Approximate values: calculated results with some random noise added.

We consider the In-doped a-Ti0.62(Si,Ge)0.38/Si0.5Ge0.5 interface (sample 3, dopant on Si site 1 in layer 1, coordination 3 Ti + 2 Ge + 1 Si), for which the approximate HSE06 + SOC electron barrier height shift is about 0.02 eV.
For the In-doped a-Ti0.33(Si,Ge)0.67/Si0.5Ge0.5 interface (sample 2, dopant on Si site 2 in layer 1, coordination 1 Ti + 2 Ge + 2 Si), the electron barrier height shift expected from approximate r²SCAN (VASP, relaxed) is about 0.05 eV.
In the case of P for Si in plane 1 (site 6, with 4 Ti and 3 Si as neighbours) at a contact of amorphous Ti0.50Si0.50 on Si, wide sample 4, the electron barrier height shift from approximate r²SCAN (VASP, relaxed, force limit: 0.01) is about 0.0 eV.
The approximate r²SCAN (VASP, relaxed) result for the electron barrier height shift of Ga substituting for Ge in plane 5 (site 8, 1 Ge and 3 Si neighbors) at the a-Ti0.50(Si,Ge)0.50/Si0.5Ge0.5 interface, wide sample 3 is 0.25 eV.
Within the approximate r²SCAN (VASP, unrelaxed) approximation, the electron barrier height shift for the Al dopant occupying Si site 3 in the film of an a-Ti0.50(Si,Ge)0.50-on-Si0.5Ge0.5 contact (coordination 3 Ti + 1 Ge + 2 Si, sample 17) takes the value 0.1 eV.
The approximate r²SCAN (VASP, relaxed) value of the electron barrier height shift for B substituting for Ge in plane 4 (site 6, 2 Ge and 2 Si neighbors) at the a-Ti0.50(Si,Ge)0.50/Si0.5Ge0.5 interface, wide sample 6 is about 0.4 eV.
For a system consisting of substitutional As on Si site 1 of plane 4, with 4 Si nearest neighbors, in wide sample 2 of an amorphous Ti0.50Si0.50 contact to Si, the approximate r²SCAN (VASP, relaxed) electron barrier height shift is about -0.18 eV.
Within approximate r²SCAN (Ansatz, on VASP's structure), the electron barrier height shift for Sn substituting for Si in atomic plane 4 of the interface between amorphous Ti0.33(Si,Ge)0.67 and Si0.5Ge0.5 (site 1, coordinated by 1 Ge and 3 Si, sample 4) comes to about 0.1 eV.
Approximate HSE06 + SOC electron barrier height shift for B for Si in the film (site 4, with 3 Ti, 2 Ge and 2 Si as neighbours) at a contact of amorphous Ti0.50(Si,Ge)0.50 on Si0.5Ge0.5, sample 4: about -0.2 eV.
When silicon contacted by amorphous Ti0.50Si0.50 (sample 23) with B in place of Si at site 1 of plane 4 (4 neighboring Si atoms) is treated with approximate HSE06 + SOC, the electron barrier height shift is 0.89 eV.
For interface sample 2 of amorphous Ni0.50(Si,Ge)0.50 on Si0.5Ge0.5 with Ge replaced by Sb in layer 3 (site 4, 4-fold coordinated by Si), the electron barrier height shift expected from approximate r²SCAN (VASP, unrelaxed, k points: 4, spin orbit: False) is about -0.6 eV.
We report the approximate r²SCAN (Ansatz, on VASP's structure) electron barrier height shift for As for Si in plane 5 (site 1, with 4 Si as neighbours) at a contact of amorphous Ti0.50Si0.50 on Si, sample 17 as about -0.9 eV.
For a system consisting of substitutional Ga on Si site 1 (4 Si neighbors) in layer 3 of the a-Ti0.62(Si,Ge)0.38/Si0.5Ge0.5 contact (sample 3), the approximate HSE06 + SOC electron barrier height shift is about 0.34 eV.
Question: For P in a void of the film (site 1, with 1 Ti, 2 Ge and 4 Si as neighbours) at a contact of amorphous Ti0.50(Si,Ge)0.50 on Si0.5Ge0.5, sample 14, what is the electron barrier height shift in approximate r²SCAN (Ansatz, on VASP's structure)? Answer: 0.17 eV.
